Estimates, from a fitted model

Columns: ML-estimated lattice constant a [Å]; ML-estimated volume per atom [Å^3]; ML-estimated formation enthalpy [eV atom⁻¹]; ML-estimated thermal conductivity [W/mK]; ML-estimated melting point [K]
Cu0.56Ag0.44 (Fm-3m, cubic) | 3.838, 14.18, 0.05, 304, 1146
LiDyTe2 (R-3m) | 4.334, 28.6, -1.5, 1.48, 1590
Ho3MnGaS7 (P63) | 9.64, 20.6, -1.8, 1.18, 1564
Yb2V3Ir (Fd-3m) | 8.59, 18.21, -0.31, 4.24, 1504
BiCe2Rh2 (P4/mbm, tetragonal) | 7.61, 23.3, -0.8, 7.0, 1513
Ge7Pt3 (Im-3m, cubic) | 8.01, 17.26, -0.33, 14.9, 1109
CuInMnNi3 (P63mc, hexagonal) | 4.934, 13.26, -0.18, 32.5, 1280
As10Ir29Si4Y3 (P4/nmm, tetragonal) | 7.88, 15.16, -0.45, 5.9, 1868
Sr0.8Ca0.8La1.4Mn1.9Co0.1O7 (I4/mmm, tetragonal) | 3.973, 12.36, -2.9, 3.47, 1937
InNi3Te2 (P63/mmc, hexagonal) | 4.136, 18.42, -0.30, 19.5, 1206
PbNd2Te2S2 (R-3m) | 4.869, 29.2, -1.6, 0.94, 1556
Rb2SrAs4O12 (I-4) | 9.37, 16.37, -1.9, 1.64, 1119
Ba6Cr25S27 (Pm-3m) | 7.14, 18.87, -1.1, 1.62, 1602
Cd6TbV6 (P6/mmm, hexagonal) | 7.23, 17.94, 0.02, 8.5, 1354
SrTi0.4Zr0.6O3 (I4/mcm, tetragonal) | 5.546, 12.99, -3.6, 4.36, 2525
CaFe2As1.4P0.6 (I4/mmm, tetragonal) | 3.872, 16.40, -0.67, 3.40, 1486
Nb3Rh0.91Au0.09 (Pm-3n) | 5.233, 16.86, -0.27, 16.1, 2050
Al2H6O12Si3 (R3c, rhombohedral) | 10.02, 10.73, -2.4, 3.60, 973
Te2Ru4O (R-3m) | 6.64, 16.42, -0.32, 7.4, 1372
GdGeZr (P4/nmm, tetragonal) | 4.163, 23.2, -0.8, 9.7, 2100
H6K2O6Ru (P-3, trigonal) | 7.77, 10.66, -1.3, 1.56, 680
ZrCdMo3O12 (P63/m) | 9.30, 16.35, -2.2, 1.91, 1293
AgLaO7Ta2 (I41/acd, tetragonal) | 6.60, 13.66, -2.9, 1.31, 1786
LaPt3As (P4/nmm) | 5.122, 19.02, -1.0, 9.8, 1676